Rough figures, taken from calculations and perturbed at random.

We report the approximate HSE06 migration barrier (in all three dimensions) for Fe migration by the vacancy mechanism in In2O3 (Ia-3, bixbyite, on In's site, paired with a vacancy of In, charge -3, unpaired electrons: 5) as about 1.68 eV.
The approximate HSE06 functional places the top of the highest hop in which the guest moves for silicon-vacancy-assisted migration of silicon-site oxygen in hexagonal silicon carbide (P63mc, 4H, charge state 0, unpaired electrons: 2) (remark: In r2SCAN the search met a form with two or more host atoms on other elements' sites, 5.6 eV under the path's top; The r2SCAN search in 96 sites also met a path whose top is at only about 6.6 eV; If the spin changes on the way, to 0 unpaired electrons, the barrier in r2SCAN could be as low as 5.44 eV; If the spin changes on the way, to 0 unpaired electrons, the barrier in HSE06 could be as low as 5.82 eV, or lower if opposite spins part; In r2SCAN, in the smaller cell, this record's own spin lies at only 6.23 eV at the highest saddle of the path with 0 unpaired electrons) at about 7.56 eV.
For Cu as an interstitial at the interface of In0.5Al0.5P on In0.5Ga0.5P(001) (1.55×10¹⁴ per cm²), we find the approximate HSE06 partition energy (inside In0.5Al0.5P less inside In0.5Ga0.5P) to be -0.16 eV.
Approximate r2SCAN puts the unrelaxed work of separation for the interface between Ru3Lu and a-HfO2 (remark: a learned potential made the glass) at 3.16 J/m².
